# Values estimated by a neural network (not first-principles results)

Sr3CaCoC6 (R-3c) / ML-r2SCAN+U (remark: without LO-TO splitting) / highest zone-center phonon frequency 1614 cm⁻¹
BaPd2 (Fd-3m), neutral point defect V_Ba, Ba-rich / ML-DFT-r2SCAN / formation energy 1.79 eV